Estimates from a network trained on simulations (not calculations).

When NbMnGaC (space group I4/mmm) is calculated with ML-r²SCAN, the formation energy is -0.3 eV/atom.
We ran ML-r2SCAN+rVV10 on SiInBaOxNy glass (Si:In:Ba = 69:17:14, O:N = 48:52) (remark: a learned potential made the glass) and found that its density is 4.0 g/cm³.
When the (101) surface plane of Cs2LiBiO3 (space group No. 62) is calculated with ML-r²SCAN, the ionization energy is 3.5 eV.
When CuAu(101) on LaAlO3(11−20) (rhombohedral perovskite structure) is calculated with ML-r2SCAN+rVV10 (remark: this method failed a lab check), the work of separation is 1.0 J/m².
We ran ML-HSE06 on Sr2CaNi9As7 (space group R-3) and found that its estimated band gap is 0.0 eV.
When U on C's site in C4H5BrN2S (space group Pca21) is calculated with an ML model of the study of a defect (r2SCAN, against HSE06's band edges) (remark: further charges may be stable), the defect's formation energy in mid-gap, under the growth that favours it is 4.6 eV.
We ran ML-r²SCAN on a neutral magnesium vacancy defect in KMgH3 (potassium magnesium hydride) (space group No. 62) (Mg-rich conditions) and found that its formation energy is 3.7 eV.
When Ba6Y2Fe4O15 (space group No. 5) is calculated with ML-r2SCANh, the electronic permittivity is 4.1.
We ran ML-r2SCAN+rVV10 on Ni2GaAlS5 (space group No. 156) and found that its bulk modulus is 58 GPa.
We ran ML-r²SCAN on the (001) surface plane of Pb3In (space group No. 115) and found that its surface energy is 0.3 J/m2.
We ran ML-r²SCAN on Ba3Ti3B25C (space group No. 69) and found that its shear modulus is 145 GPa.
When the (011) surface plane of MgCrO4 (magnesium chromate) (space group No. 63) is calculated with an ML model of the study of adsorption in HSE06+D4 (starting from r2SCAN's structures), the adsorption energy of F by HSE06+D4 is 1.8 eV.
When Lu5GeS4 (space group No. 87) is calculated with ML-r²SCAN, the plasma frequency is 5.2 eV.
We ran ML-r2SCAN+rVV10 on KGaSeS (space group P-3m1) and found that its mean electron effective mass is 0.26 m_e.
When Zn0.55In0.22Ga0.15Al0.08O1.225 glass is calculated with ML-r2SCAN+rVV10 (remark: a learned potential made the glass), the density is 5.6 g/cm³.
When Cd vacancy in Cd2SrO3 (space group Immm) (in the growth that favours it most) is calculated with ML-r2SCAN with HSE06 band edges (remark: further charges may be stable), the formation energy with Fermi level in mid gap is 2.5 eV.
We ran ML-r²SCAN on the dilute limit of Ba doping in Ga (gallium) (space group No. 194) and found that its heat of solution from its element is 1.2 eV.
We ran ML-r2SCAN+rVV10 on 1L PtS2 supported on Re(0001) and found that its unrelaxed work of separation is 2.0 J/m².
We ran an ML model of a learned potential on In0.13Sb0.21Se0.66 glass and found that its density is 5.2 g/cm³.
When amorphous Si43Zr31Ti26 oxide is calculated with ML-r2SCAN+rVV10 (remark: a learned potential made the glass), the formation energy is -3.2 eV/atom.
When Ca3SnGe2O9 (space group No. 14) is calculated with ML-r²SCAN, the electronic permittivity is 3.4.
When RbLaO2 (space group No. 15) (at T = 300 K) is calculated with ML-r²SCAN, the isotopically pure lattice thermal conductivity is 2.9 W/(m K).
We ran ML-r²SCAN on Co0.73Ga0.15O0.12 glass (remark: a learned potential made the glass) and found that its density is 8.1 g/cm³.
When Cd2P2O7 (cadmium pyrophosphate) (space group No. 2) (at T = 300 K) is calculated with ML-r2SCAN+U, the isotopically pure lattice thermal conductivity is 1.7 W/(m K).
When Sr2La2ZnB (space group P4mm) is calculated with ML-r²SCAN, the formation energy is -0.1 eV/atom.
When the MoB/ZnO(000-1) interface is calculated with ML-r2SCAN with HSE06 band edges (remark: this method failed a lab check), the electron barrier is -0.2 eV.
We ran ML-r2SCAN+rVV10 on NdGeSbO6 (space group P312) and found that its formation energy is -2.4 eV/atom.
We ran ML-r²SCAN on the (20-1) surface plane of Y2GaSi (space group No. 11) and found that its work function is 2.8 eV.
We ran ML-r²SCAN on Pb and Ra on each other's sites in RaPb3O4 (space group P-62c) (charge: 0) and found that its energy to exchange two nearby atoms is 1.0 eV.
We ran ML-r2SCAN+rVV10 with HSE06 band edges on Sc2O3(110) (Ia-3) with a LaSb(100) (Fm-3m) overlayer (remark: this method failed a lab check) and found that its electron barrier is 1.7 eV.
When V2RuNi (space group No. 139) is calculated with ML-r²SCAN, the phonon-limited resistivity at 300 K is 27 μΩ cm.
We ran ML-r²SCAN on the (010) surface of CaNi4O6 (space group C2/m) and found that its surface energy is 1.3 J/m2.